These calculated values have been blurred a little, so none is exact

Crystal & Space group & System & Method & Transition level above valence band (+1/-1) [eV] \\
\hline
monoclinic HfO2 & P21/c & Sn on Hf's site next to Ta on Hf's site & approximate HSE06 & 4.4 \\